These notes report only estimates from a machine-learned model of what the named methods would give, not calculations or measurements. Some random noise has been added.

The ML-r2SCAN number for the work of separation (relaxed, with the impurity staying on whichever surface gives the lower energy) of Sn(100) deposited over H at an areal density of 11.5 nm^-2 on δ-MoN-type MoN(0001) (remark: not checked against measurements) is 0.5 J/m2.
For the total binding energy (fully separated minus clustered, neutral charge states throughout) of the Sn2MgV cluster in silicon, ML-HSE06 yields 4.0 eV.
For Rh(001) bonded to β-gallia-type Ga2O3(100) with Zr impurities at 1.3e15 cm⁻² in between (remark: this method failed a lab check: a work of adhesion's change between two substrates), ML-r2SCAN+rVV10 gives the work of separation as 2.65 J/m².
Estimated total cluster binding energy for a monovacancy with one B and three N substituted in its first shell in silicon (remark: all defects neutral) (ML-HSE06): 8.6 eV.
At the ML-r2SCAN level, the segregation energy (negative when the best interface site is more stable than a site inside the semiconductor) for the Ta_i defect placed at the La3In-on-Si(001) interface (remark: an idealized interface) is -2.5 eV.
Our ML-HSE06 estimate of the binding energy (energy released when two neutral defects form a neutral pair) for the nearest-neighbour configuration of S substituting for O and the O vacancy in Ga2O3 (C2/m) is about -0.8 eV.
